Estimated by a model fitted to DFT

Crystal	Symmetry	System	Method	Result
theta-Al2O3	C2/m	germanium–beryllium defect pair (Ge_Al–Be_Al)	ML-HSE06	binding energy ((Be_Al-Ge_Al)′′ formed from Be_Al′ + Ge_Al′, positive means attraction) -0.27 eV
o-HfO2	Pca21	beryllium–nitrogen defect pair (Be_i–N_O)	ML-predicted HSE06	binding energy (neutral pair from neutral constituents, positive means attraction) 2.49 eV